{"compound": "I41/amd Mo2N(100) on Fm-3m Cu(111), fit 2", "method": "ML-r2SCAN+rVV10", "remark": "this method failed a lab check", "work per unit area to separate the interface into two free surfaces [J m-2]": 3.04}
{"compound": "I3Nb2O11BrF", "space_group": "P4/mmm, tetragonal", "method": "ML-r2SCAN+D4", "predicted bandgap energy [eV]": 0.00}